README: all listed values are machine-learned estimates of what the stated method would give and should not be cited as calculations or measurements. Some random noise has been added.

For the amorphous Ti0.8Si0.2O2/SiGe(001) heterointerface hosting one Au atom in an interstitial position (remark: an idealized interface; a learned potential made the glass), we find the ML-estimated r2SCAN meta-GGA energy of segregation (dopant at the optimal interface site minus dopant in the semiconductor) to be -1.0 eV.
For the impurity-modified work of separation for Ru(0001) on TiO2(110) (rutile structure) with Cr impurities at 1.2e15 cm⁻² between them (remark: this method failed a lab check: a work of adhesion's change between two substrates), the ML-estimated r2SCAN+rVV10 value is 3.2 J/m2.
Result for Ag(111) on IrO2(100) (rutile structure) with F at 2.8 atoms per nm² trapped beneath the film (remark: not checked against measurements), ML-estimated r2SCAN meta-GGA level, work of separation (relaxed separated slabs minus the joined interface, per unit area, with the impurity on its preferred side): about 1.3 J/m2.
Going by ML-estimated r2SCAN meta-GGA, the segregation energy (dopant energy at the best interface site minus that inside the semiconductor) for the TiIr/Ge(001) interface with interstitial F (remark: an idealized interface) should be -1.75 eV.
The ML-estimated HSE06 hybrid DFT interstitial detachment energy (cost of moving the added interstitial far from the cluster, all species neutral) for one Zn atom in an interstitial position held at the AlV cluster in diamond cubic Si is about 4.3 eV.
For a system consisting of one C atom in place of a host W atom in the first coordination shell of one Te atom in place of a host Se atom in WSe2 monolayer, the ML-estimated HSE06 hybrid DFT neutral-pair binding energy is 0.6 eV.
With the ML-estimated r2SCAN meta-GGA functional, the best-site segregation energy for an extra Hf atom between lattice sites at the buried interface of VIr-covered SiGe(001) (remark: an idealized interface) works out to -3.09 eV.
Q: What is the ML-estimated HSE06 hybrid DFT binding energy (positive if they attract) (between neutral defects) for a complex of interstitial O and Cr at a substitutional site in Si? A: 0.9 eV.
In the ML-estimated HSE06 hybrid DFT description of the Cr-Cr pair (Cr$_{\mathrm{Si}}$–Cr$_{\mathrm{Si}}$) in Si, the binding energy E$_{b}$ (neutral defects, energy cost of separating the pair) is 2.23 eV.
At the ML-estimated HSE06 hybrid DFT level, the incremental binding energy (separate cluster and interstitial minus the combined complex, all neutral) for one Al atom in an interstitial position attached to a monovacancy with four Ge substituted in its first shell in diamond cubic elemental silicon is 6.1 eV.
ML-estimated r2SCAN meta-GGA predicts the interfacial segregation energy for the F interstitial at the buried interface of amorphous Si0.7Ge0.3O2-covered Si(001) (remark: an idealized interface; a learned potential made the glass) to be about -3.4 eV.
Property: impurity-modified work of separation; system: the Cu(111)/Sc-terminated ScB2(0001) (aluminium diboride structure) boundary decorated with a sheet density of 2.6e14 Ti atoms per cm² (remark: not checked against measurements); ML-estimated r2SCAN meta-GGA value: 3.4 J/m2.
Modelling a defect pair of a Cu interstitial and Si-site Mn in 4H-silicon carbide with ML-estimated HSE06 hybrid DFT, one finds that the binding energy of the complex for neutral defects (energy cost of separating the pair) is about 3.0 eV.
Going by ML-estimated r2SCAN meta-GGA, the relaxed separation work (lower of the values for leaving the impurity on the film or on the substrate) for W(110)/TaN(110) (rock salt structure) with an amount of Ti equivalent to 0.33 ML between film and substrate (remark: not checked against measurements) should be 3.90 J/m2.
For the binding energy (positive if they attract) (between neutral defects) for a defect pair of a Ti interstitial defect and a substitutional As dopant in Si-I, the ML-estimated HSE06 hybrid DFT value is 0.51 eV.
The value we adopt for the ML-estimated HSE06 hybrid DFT E$_{b}$ (neutral defects, positive if bound) of the Hf-Sb pair (Hf$_{\mathrm{Si}}$–Sb$_{\mathrm{Si}}$) in zinc-blende Si$_{0.5}$Ge$_{0.5}$ (ordered alloy phase) is about 0.6 eV.
